Machine-learning estimates, not calculations

compound	functional	remark	work of separation [J m-2]
Nb (100)/NdZn (100) interface	ML-predicted r2SCAN+rVV10	-	3.01
CoPt (100)/cubic La (111) interface	ML-predicted r2SCAN+rVV10	-	4.38
HfC (100)/Li2O (111) interface	ML-predicted r2SCAN+rVV10	this method failed a lab check: work of separation	0.64
FeSn (10-10)/IrGe (101) interface	ML-predicted r2SCAN+rVV10	-	2.4
Cd(0001) on NaTaO3(001) (orthorhombic perovskite structure)	ML-predicted r2SCAN+rVV10	this method failed a lab check: a work of adhesion's change between two substrates	0.45
In (101) coating on CoSi (110) (FeSi structure)	ML-predicted r2SCAN+rVV10	this method has passed no lab check, and failed one on pairs that react	1.6
Hf2Te (100)/ScB12 (110) interface	ML-predicted r2SCAN+rVV10	-	2.86
ScRh3 (100)/Ge (110) interface	ML-predicted r2SCAN+rVV10	this method failed a lab check: work of separation	4.21
BaZrN2 (001)/NdOCl (001) interface	ML-predicted r2SCAN+rVV10	-	0.5
Ni (110)/NaBr (100) interface	ML-predicted r2SCAN+rVV10	this method failed a lab check: work of separation	0.67
TbTe (100)/NiCl2 (0001) interface	ML-predicted r2SCAN+rVV10	this method failed a lab check: work of separation	0.51
Immm CsS(010) on Fd-3m Si(111)	ML-predicted r2SCAN+rVV10	-	0.87